Machine-learning estimates, not calculations

According to ML-predicted r2SCAN+rVV10, rhombohedral Bi (01-12) on rhombohedral Zr3O (10-11) has a work of separation of 2.3 J/m².
At the ML-predicted r2SCAN+rVV10 level, tetragonal BaNb4O6 (001) on orthorhombic PtO2 (100) (remark: this method failed a lab check: work of separation) shows a work of separation of 3.1 J/m².
At the ML-predicted r2SCAN+rVV10 level, cubic ScPd3 (111) on hexagonal Co (0001) shows a work of separation of 3.3 J/m².
At the ML-predicted r2SCAN+rVV10 level, Ru(0001) on V2O5(001) (shcherbinaite structure) (remark: this method failed a lab check: a work of adhesion's change between two substrates) shows a work of separation of 1.2 J/m².
At the ML-predicted r2SCAN+rVV10 level, cubic ScS (100) on TaN (10-10) [P-62m] shows a work of separation of 2.6 J/m².
At the ML-predicted r2SCAN+rVV10 level, orthorhombic V6Si5 (010) on B2 SmRh (100) shows a work of separation of 4.6 J/m².
At the ML-predicted r2SCAN+rVV10 level, zircon GdVO4 (110) on hexagonal NaO (0001) shows a work of separation of 1 J/m².
According to ML-predicted r2SCAN+rVV10, Fd-3m LuRh2(110) on P63/mmc NiAs(10-10) has a work of separation of 3.1 J/m².
According to ML-predicted r2SCAN+rVV10, tetragonal FePt (001) on tetragonal MgH2 (101) (remark: this method failed a lab check: work of separation) has a work of separation of 2.6 J/m².
At the ML-predicted r2SCAN+rVV10 level, P4/nmm InBi(001) on Fm-3m TiC(100) shows a work of separation of 0.7 J/m².
At the ML-predicted r2SCAN+rVV10 level, cubic NbO (100) on tetragonal AgGaS2 (101) (remark: this method failed a lab check: work of separation) shows a work of separation of 2 J/m².
At the ML-predicted r2SCAN+rVV10 level, tetragonal PdHg (101) on rhombohedral NiS (11-20) shows a work of separation of 1.3 J/m².
At the ML-predicted r2SCAN+rVV10 level, NiAl(110) on Nb2O5(100) (B-type pentoxide structure) (remark: this method failed a lab check: a work of adhesion's change between two substrates) shows a work of separation of 1 J/m².
At the ML-predicted r2SCAN+rVV10 level, CsCl-type YAg (110) on hexagonal YCu5 (0001) shows a work of separation of 2.8 J/m².
According to ML-predicted r2SCAN+rVV10, C2/m Ta2Te3(20-1) on R-3m NaYS2(0001) (remark: this method failed a lab check: work of separation) has a work of separation of 0.3 J/m².
At the ML-predicted r2SCAN+rVV10 level, hexagonal Sr (10-10) on tetragonal Sn (100) shows a work of separation of 1.6 J/m².
According to ML-predicted r2SCAN+rVV10, Fm-3m NaCl(110) on Pnma CaSnO3(001) has a work of separation of 1 J/m².
At the ML-predicted r2SCAN+rVV10 level, cubic K2Pt (111) on 4H-CdBr2 (0001) shows a work of separation of 0.2 J/m².
According to ML-predicted r2SCAN+rVV10, La(111) on YSi(111) (CrB structure) (remark: this method has passed no lab check, and failed one on pairs that react) has a work of separation of 2 J/m².
According to ML-predicted r2SCAN+rVV10, tetragonal Mo2B (001) on orthorhombic perovskite SrNbO3 (010) has a work of separation of 4.3 J/m².
According to ML-predicted r2SCAN+rVV10, hexagonal BaAg5 (11-21) on cubic FeSi (110) (remark: this method failed a lab check: work of separation) has a work of separation of 2.1 J/m².
According to ML-predicted r2SCAN+rVV10, face-centered cubic Pt (111) on tetragonal CuAl2 (211) has a work of separation of 4.6 J/m².
At the ML-predicted r2SCAN+rVV10 level, Pm-3m YbIn(100) on R-3m KLaS2(10-11) (remark: this method failed a lab check: work of separation) shows a work of separation of 0.8 J/m².
According to ML-predicted r2SCAN+rVV10, orthorhombic Nd2S3 (101) on tetragonal SrHBr (001) has a work of separation of 0.3 J/m².
According to ML-predicted r2SCAN+rVV10, CsCl-type VTc (111) on cubic TiIr3 (110) has a work of separation of 6.2 J/m².
At the ML-predicted r2SCAN+rVV10 level, La(001) on LaOBr(001) (matlockite structure) (remark: this method failed a lab check: a work of adhesion's change between two substrates) shows a work of separation of 0.6 J/m².
According to ML-predicted r2SCAN+rVV10, Pm-3m TmIn3(100) on Fm-3m PaAs(100) has a work of separation of 1.6 J/m².
According to ML-predicted r2SCAN+rVV10, Fm-3m Co(111) on Im-3m W(100) has a work of separation of 5 J/m².
At the ML-predicted r2SCAN+rVV10 level, cubic TaIr3 (100) on hexagonal LaZn5 (0001) shows a work of separation of 4.6 J/m².
At the ML-predicted r2SCAN+rVV10 level, hexagonal YCu5 (10-10) on orthorhombic TcP3 (100) (remark: this method failed a lab check: work of separation) shows a work of separation of 2.6 J/m².
At the ML-predicted r2SCAN+rVV10 level, hexagonal Ru (10-11) on hexagonal NbAu2 (10-11) shows a work of separation of 4.6 J/m².
At the ML-predicted r2SCAN+rVV10 level, D8m W5Si3 (110) on tetragonal LaOF (100) (remark: this method failed a lab check: work of separation) shows a work of separation of 1.6 J/m².